Surrogate-model predictions

ML-predicted HSE06 run on zinc-blende ZnSe, C atom at an interstitial site in charge state -2 finished: hopping barrier for long-range diffusion = 1.18 eV
ML-r2SCAN run on GaP in F-43m, Zr_Ga with a neighbouring V_Ga, q = -2, zinc-blende finished: migration barrier = 2.17 eV
surrogate r2SCAN run on TiO2, H on interstitial sites carrying total charge -1, anatase finished: migration barrier = 0.69 eV
ML-predicted r2SCAN run on TaC in Fm-3m, Mg migration by the vacancy mechanism, rock-salt, on C's site, paired with a vacancy of C finished: migration barrier = 4.18 eV